Surrogate-model predictions

crystal & functional & remark & work of separation [J/m^2] \\
\hline
Cs$_2$PtC$_2$ (10-10) deposited on NiWO$_4$ (120) & estimated r²SCAN+rVV10 & - & 0.9 \\
ZrTe$_3$ (001) deposited on TmTl (110) & estimated r²SCAN+rVV10 & - & 1.4 \\
MnAl (201) deposited on Y$_2$MoO$_6$ (010) & estimated r²SCAN+rVV10 & this method failed a lab check: work of separation & 1.8 \\
Fm-3m Ag(100) on P-3m1 La2O2Se(0001) & estimated r²SCAN+rVV10 & this method failed a lab check: work of separation & 0.7 \\
CoSi (110) deposited on tetragonal ZrO$_2$ (100) & estimated r²SCAN+rVV10 & this method failed a lab check: work of separation & 1.4 \\
Zr$_3$GeO$_8$ (101) deposited on hexagonal GaN (11-20) & estimated r²SCAN+rVV10 & - & 1.6 \\
AuSn (0001) deposited on Pd (111) & estimated r²SCAN+rVV10 & - & 3 \\
hexagonal GaN (0001)A deposited on trigonal SiO$_2$ (10-10) & estimated r²SCAN+rVV10 & - & 3.5 \\
Pm-3m ScPt(110) on F-43m Li2AgSb(110) & estimated r²SCAN+rVV10 & this method failed a lab check: work of separation & 1.8 \\
Hf (0001) deposited on HfRu (100) & estimated r²SCAN+rVV10 & - & 5.4 \\
Cmcm SrSn(001) on P4/mmm MnIr(112) & estimated r²SCAN+rVV10 & - & 2.2 \\
CuPd (110)–HfC (001) interface & estimated r²SCAN+rVV10 & this method has passed no lab check, and failed one on pairs that react & 2.8 \\